Machine-learning estimates, not calculations

C2/m Ga2O3(100) on Pm-3m CsAu(100) / ML-r²SCAN+rVV10 / work of separation: 0.57 J/m²
Ag(100) (Fm3̄m)/Li₂PdO₂(011) (Immm) junction / ML-r²SCAN+rVV10 (remark: this method failed a lab check: work of separation) / work of separation: 0.92 J/m²
Fm-3m Ni(100) on Fm-3m Pt(111) / ML-r²SCAN+rVV10 / work of separation: 4.87 J/m²
Fm-3m YSe(100) on P42/mnm RuO2(100) / ML-r²SCAN+rVV10 / work of separation: 3.19 J/m²
Si(110) (Fd3̄m)/BaF₂(111) (Fm3̄m) junction / ML-r²SCAN+rVV10 / work of separation: 0.84 J/m²
La(0001) (P6₃/mmc)/Cr(110) (Im3̄m) junction / ML-r²SCAN+rVV10 / work of separation: 2.76 J/m²
Zr(0001) on rutile-structured MgF₂(101) / ML-r²SCAN+rVV10 (remark: this method failed a lab check: a work of adhesion's change between two substrates) / work of separation: 1.17 J/m²
IrGe(001) (Pnma)/NbP(001) (I4₁md) junction / ML-r²SCAN+rVV10 / work of separation: 3.79 J/m²
Pm-3m KZnF3(100) on P-4m2 HgCdTe2(001) [zincblende (100)] / ML-r²SCAN+rVV10 / work of separation: 0.37 J/m²
Ti₅Si₄(001) (P4₁2₁2)/OsAl₂(001) (I4/mmm) junction / ML-r²SCAN+rVV10 (remark: this method failed a lab check: work of separation) / work of separation: 3 J/m²
In(110) (I4/mmm)/TaRu(110) (P4/mmm) junction / ML-r²SCAN+rVV10 / work of separation: 2.79 J/m²
AgYTe₂(001) (P4̄2₁m)/BaTe(100) (Fm3̄m) junction / ML-r²SCAN+rVV10 / work of separation: 0.49 J/m²
Pnma Co2Si(001) on P-3m1 SrMg2N2(10-11) / ML-r²SCAN+rVV10 (remark: this method failed a lab check: work of separation) / work of separation: 1.52 J/m²
SrMg(100) (Pm3̄m)/InAs(100) (F4̄3m) junction / ML-r²SCAN+rVV10 (remark: this method failed a lab check: work of separation) / work of separation: 2.48 J/m²
MoP(101̄1) (P6̄m2)/TaIr₃(100) (Pm3̄m) junction / ML-r²SCAN+rVV10 / work of separation: 4.81 J/m²
LaPd₃(110) (Pm3̄m)/InP(110) (F4̄3m) junction / ML-r²SCAN+rVV10 (remark: this method failed a lab check: work of separation) / work of separation: 2.37 J/m²
Ge(110) (Fd3̄m)/RbLuSe₂(112̄0) (R3̄m) junction / ML-r²SCAN+rVV10 / work of separation: 0.87 J/m²
AgTaF₆(001) (P4₂/mcm)/GaN(101̄0) (P6₃mc) junction / ML-r²SCAN+rVV10 / work of separation: 0.98 J/m²
Cmcm NiB(010) on C2/m AlNbO4(110) / ML-r²SCAN+rVV10 (remark: this method failed a lab check: work of separation) / work of separation: 0.81 J/m²
CuSbS₂(001) (Pnma)/NaHF₂(112̄0) (R3̄m) junction / ML-r²SCAN+rVV10 / work of separation: 0.26 J/m²
VH₂(111) (Fm3̄m)/TaN(101̄1) (P6̄2m) junction / ML-r²SCAN+rVV10 / work of separation: 2.66 J/m²
W(111) (Im3̄m)/GaSe(0001) (P6̄m2) junction / ML-r²SCAN+rVV10 (remark: this method failed a lab check: work of separation) / work of separation: 1.39 J/m²
Cmcm LaRh(010) on I4/m Nb5Se4(110) / ML-r²SCAN+rVV10 / work of separation: 1.27 J/m²
Cd(0001) on CrB-structured TaB(101) / ML-r²SCAN+rVV10 (remark: this method has passed no lab check, and failed one on pairs that react) / work of separation: 2.22 J/m²